{"formula": "cubic AuZn(110)/hexagonal Ru(10-10) junction, coincidence cell 3", "xc": "ML-r2SCAN+rVV10", "remark": "this method failed a lab check", "work of interfacial separation [J/m2]": 3.76}
{"formula": "P6/mmm TaB2(0001) on P63/mmc WSe2(0001)", "xc": "ML-r2SCAN+rVV10", "remark": "this method failed a lab check", "work of interfacial separation [J/m2]": 1.47}
{"formula": "hexagonal Mo2GaC(0001)/tetragonal Bi2O2Se(103) junction", "xc": "ML-r2SCAN+rVV10", "remark": "this method failed a lab check", "work of interfacial separation [J/m2]": 2.86}
{"formula": "cubic CuAu3(111)/tetragonal In(101) junction", "xc": "ML-r2SCAN+rVV10", "remark": "this method failed a lab check", "work of interfacial separation [J/m2]": 1.84}
{"formula": "rhombohedral CaGeN2(01-12)/cubic SrTiO3(100) junction", "xc": "ML-r2SCAN+rVV10", "remark": "this method failed a lab check", "work of interfacial separation [J/m2]": 1.86}
{"formula": "trigonal Er2O2Se(01-11)/tetragonal BAsO4(100) junction", "xc": "ML-r2SCAN+rVV10", "remark": "this method failed a lab check", "work of interfacial separation [J/m2]": 0.52}
{"formula": "I4/mmm Pt2Si(100) on I-43d Y2C3(100)", "xc": "ML-r2SCAN+rVV10", "remark": "this method failed a lab check", "work of interfacial separation [J/m2]": 2.53}
{"formula": "cubic Pt(111)/triclinic Mg2V2O7(001) junction", "xc": "ML-r2SCAN+rVV10", "remark": "this method failed a lab check", "work of interfacial separation [J/m2]": 0.85}
{"formula": "orthorhombic AlInN2(010) [wurtzite (10-10)]/tetragonal NbO2(100) junction", "xc": "ML-r2SCAN+rVV10", "remark": "this method failed a lab check", "work of interfacial separation [J/m2]": 1.54}
{"formula": "Fm-3m Al(110) on Pm-3m TmIn3(111)", "xc": "ML-r2SCAN+rVV10", "remark": "this method failed a lab check", "work of interfacial separation [J/m2]": 1.57}
{"formula": "Pm-3m BaSnO3(100) on R-3m NaInSe2(11-20), fit 2", "xc": "ML-r2SCAN+rVV10", "remark": "this method failed a lab check", "work of interfacial separation [J/m2]": 0.92}
{"formula": "cubic NaBr(100)/cubic Lu2Ti2O7(100) junction", "xc": "ML-r2SCAN+rVV10", "remark": "this method failed a lab check", "work of interfacial separation [J/m2]": 0.53}